Rough figures, taken from calculations and perturbed at random.

With approximate HSE06, the binding energy (positive if they attract) (between neutral defects) for titanium on the hafnium site next to silicon on the hafnium site in monoclinic hafnium oxide is about 0.13 eV.
Density functional theory with approximate HSE06 puts the binding energy (positive if they attract) (between neutral defects) for titanium on the hafnium site next to nitrogen on the oxygen site in monoclinic hafnium oxide at -0.12 eV.
Within approximate HSE06, the binding energy (positive if they attract) (between neutral defects) for interstitial nickel next to a substitutional nitrogen atom in silicon-I (remark: the host may rearrange around N_Si–Ni_i(0)) comes to about 0.8 eV.
The approximate HSE06 value of the binding energy (positive if they attract) (between neutral defects) for a silicon divacancy in 3C-silicon carbide (remark: v_Si–v_Si(0) can rearrange into a lower defect; v_Si can rearrange into a lower defect) is about 0.63 eV.
This section concerns C on S's site next to Ta on Mo's site in 2H-MoS2 (P63/mmc), whose binding energy (positive if they attract) (between neutral defects) in approximate HSE06 is -0.42 eV.
As for yttrium on the lanthanum site next to silicon on the lanthanum site in A-type lanthanum oxide, the binding energy (positive if they attract) (between neutral defects) with approximate HSE06 comes out at about -0.14 eV.
The approximate HSE06 prediction for the binding energy (positive if they attract) (between neutral defects) of an oxygen divacancy in zirconium silicate (I4_1/amd) is 0.7 eV.
Next is nitrogen on the oxygen site next to nitrogen on the oxygen site in magnesium oxide (Fm-3m), where approximate HSE06 puts the binding energy (positive if they attract) (between neutral defects) at -0.02 eV.
Approximate HSE06 predicts the binding energy (positive if they attract) (between neutral defects) for interstitial fluorine next to phosphorus on the germanium site in zinc-blende SiGe (modeled as an ordered alloy) (remark: F_i can rearrange into a lower defect) to be 2.15 eV.
The approximate HSE06 data give the binding energy (positive if they attract) (between neutral defects) for scandium on the hafnium site next to lanthanum on the zirconium site in HZO (Pc, modeled as an ordered alloy) as about 0.5 eV.
For a system consisting of Li on Be's site next to Li on Be's site in wurtzite BeO (P63mc), the approximate HSE06 binding energy (positive if they attract) (between neutral defects) is 0.20 eV.
Evaluating the binding energy (positive if they attract) (between neutral defects) for interstitial H next to interstitial H in θ-Al2O3 (C2/m) with approximate HSE06 gives 3.49 eV.
The binding energy (positive if they attract) (between neutral defects) that approximate HSE06 assigns to Si on Ga's site next to Sn on Ga's site in β-Ga2O3 (C2/m) is 0.07 eV.
Checked the approximate HSE06 binding energy (positive if they attract) (between neutral defects) for an oxygen antisite on the nitrogen site next to aluminum on the silicon site in sinoite (disilicon dinitride oxide) and got about 4.91 eV.
Approximate HSE06 binding energy (positive if they attract) (between neutral defects) for interstitial manganese next to a substitutional boron atom in diamond cubic silicon (Fd-3m): about 1.54 eV.
